Estimated by a model fitted to DFT

When Co interstitial in charge state +1 in ZrO2 (monoclinic) is calculated with ML-predicted r2SCAN, the migration barrier is 2.88 eV.
We ran ML-predicted HSE06 on F atom at an interstitial site in the +1 charge state in AlAs (F-43m) (zinc-blende) and found that its migration enthalpy is 2 eV.
When diffusing W interstitials in charge state +6 in orthorhombic YF3 is calculated with ML-predicted r2SCAN, the hopping barrier for long-range diffusion is 2.83 eV.
When Ba on Ni moving with a neighbouring V_Ni in orthorhombic NiSi is calculated with ML-predicted r2SCAN, the migration barrier is 2.71 eV.
We ran ML-predicted r2SCAN on W(i) in charge state 0 in InGaAs2 (ordered zinc-blende) and found that its migration barrier is 0.78 eV.
When vacancy-mediated arsenic diffusion in CaF2 (Fm-3m) (fluorite-type, on Ca's site, paired with a vacancy of Ca, charge -1) is calculated with ML-estimated r2SCAN, the migration enthalpy is 1.86 eV.
When interstitial vanadium diffusion in cuprite dicopper oxide (Pn-3m, cubic) (q = +2) is calculated with ML-HSE06 hybrid DFT, the migration barrier is 0.76 eV.
We ran ML-HSE06 on As migration by the interstitial mechanism in ZrSiO4 (I41/amd) (zircon-type, charge +5) and found that its migration energy is 1.52 eV.
When vacancy-mediated Re diffusion in TiC (Fm-3m) (rock-salt, on C's site, paired with a vacancy of C) is calculated with ML-estimated r2SCAN, the long-range migration barrier is 4.46 eV.
When Hf substituting C and migrating via a C vacancy [-2] in SiC (4H) is calculated with ML-HSE06, the diffusion barrier is 4.3 eV.
We ran ML-predicted HSE06 on Te_i with charge +2 in rock-salt MgO and found that its rate-limiting migration barrier is 1.54 eV.
We ran surrogate r2SCAN on Si_i in charge state +2 in AlN (P63mc) (wurtzite) and found that its migration energy is 1.34 eV.
When the 0 state of diffusing Pt interstitials in zinc-blende CdTe is calculated with surrogate r2SCAN, the long-range migration barrier is 0.67 eV.
When As on the O site paired with a O vacancy in the -1 charge state in HfO2 (P21/c) (monoclinic) is calculated with estimated HSE06, the hopping barrier for long-range diffusion is 3.36 eV.
When Se-site S with an adjacent Se vacancy with charge -2 in zinc-blende ZnSe is calculated with estimated r2SCAN, the rate-limiting migration barrier is 2.5 eV.
We ran surrogate r2SCAN on interstitial Au in the 0 charge state in bulk hexagonal BN and found that its kinetic barrier to long-range diffusion is 0.24 eV.
We ran ML-r2SCAN on the -1 state of the N_O-V_O pair in bixbyite In2O3 and found that its diffusion barrier is 2.38 eV.
We ran ML-estimated HSE06 on Fe_Ga + V_Ga complex in charge state +2 in GaN (P63mc) (wurtzite) and found that its migration barrier is 2.75 eV.
We ran ML-predicted r2SCAN on interstitial Zr diffusion in C (Fd-3m) (diamond-cubic, charge +4) and found that its activation energy for migration is 2.54 eV.
We ran surrogate DFT-r2SCAN on vanadium interstitial migration in Sc2O3 (Ia-3, No. 206) (bixbyite, triply positive) and found that its migration barrier is 1.87 eV.
When Cl(Ru) diffusing via V(Ru) in Ru (hcp) is calculated with ML-r2SCAN, the diffusion barrier is 1.66 eV.
When In migration by the interstitial mechanism in ZnO (P63mc) (wurtzite, charge +3) is calculated with ML-predicted r2SCAN, the migration enthalpy is 1.11 eV.
We ran surrogate r2SCAN on Cu_int [+2] in Ge (Fd-3m) (diamond-cubic) and found that its long-range migration barrier is 0.17 eV.
When Pt migration by the interstitial mechanism in BeO (P63mc) (wurtzite, charge +1) is calculated with ML-predicted r2SCAN, the hopping barrier for long-range diffusion is 1.31 eV.